Output of a DFT surrogate for known or invented materials (not simulated directly).

ordered Zn₃Ge₀.₇₅Sn₀.₂₅ in Im-3m by ML-DFT (r2SCAN) -> cohesive energy of the solid 1.89 eV atom⁻¹
CaLaSc2Pd16C4 in Pc by ML-DFT (r2SCAN) -> E 120 GPa
Mn₂PdGe in Pmma by ML-DFT (r2SCAN) -> bare Drude plasma energy 3.31 eV
Pd₃Ga₅ in R-3m by ML-DFT (r2SCAN) -> average volume per atom 16.7 Å3/atom
O₂Ir₅Si₃ in Ibam by ML-DFT (r2SCAN) -> Fermi-level DOS including spin-orbit effects 0.321 per eV per atom
Na2Ca3HfS6 in C2/m by ML-r²SCAN + spin-orbit coupling -> linear spin-splitting coefficient of the conduction band 0.0000 eV Å
MoRhAu₄ in C2/m by ML-DFT (r2SCAN) -> solar absorptivity of the opaque material 34.3 %
Y₇MnSb₇As₂ in Fm-3m by ML-r²SCAN+rVV10 -> intensity reflection coefficient at 650 nm 38.9 %
Na2InPaTe4 in P2/m by ML-r²SCAN+rVV10 -> electronic DOS g(EF) 0.252 per eV per atom
TaPd₂B₅ in Pbam by ML-DFT (r2SCAN) -> cohesive energy of the solid 6.07 eV atom⁻¹
KLiSnTe2 in C2/m by ML-r²SCAN+rVV10 -> electron effective mass mn* (density of states) 0.66 m₀
SrZn₂Ir₆ in Cm by ML-DFT (r2SCAN) -> reflectivity at the dip 58.2 %
amorphous S₇₄Si₂₆ by ML-r²SCAN+rVV10 (remark: a learned potential made the glass) -> average coordination number 2.5
SnF₄(001) with a RbF(100) overlayer by ML-r²SCAN+rVV10 with HSE06 band edges -> barrier height for electrons going from the substrate to the film 5.51 eV
As₄Se₃ in Pnma by ML-hybrid DFT (HSE06) -> estimated band gap with SOC 2.04 eV
Sc2Rh3Ge2 in Pmma by ML-DFT (r2SCAN) -> absorption cross section per particle volume (C_abs/V) for a small sphere immersed in water, 700 to 1350 nm 4.55 μm²/μm³